Estimated by a model fitted to DFT

1. hexagonal NbSe₂(0001)/trigonal SrMg₂N₂(101̄1) interface: estimated r2SCAN+rVV10 (remark: this method failed a lab check: work of separation) work of separation 0.83 J/m2
2. orthorhombic HfSi₂(010)/cubic CrN(100) interface: estimated r2SCAN+rVV10 (remark: this method failed a lab check: work of separation) work of separation 2.18 J/m2
3. cubic HfRu(100)/cubic Li₃Sb(100) interface: estimated r2SCAN+rVV10 (remark: this method failed a lab check: work of separation) work of separation 2.39 J/m2
4. hcp Os(101̄0)/cubic GaAs(100) interface: estimated r2SCAN+rVV10 (remark: this method failed a lab check: work of separation) work of separation 3.04 J/m2
5. tetragonal MoSi₂(001)/orthorhombic CaTi₂O₄(021) interface: estimated r2SCAN+rVV10 work of separation 3.06 J/m2
6. P42/nmc HfO2(100) on P63/mmc Na3As(0001): estimated r2SCAN+rVV10 work of separation 0.77 J/m2
7. I-4 Ni3P(110) on Fm-3m PbS(100): estimated r2SCAN+rVV10 (remark: this method failed a lab check: work of separation) work of separation 1.31 J/m2
8. P4/mmm MnPt(110) on R3c BiAlO3(11-20): estimated r2SCAN+rVV10 (remark: this method failed a lab check: work of separation) work of separation 2.14 J/m2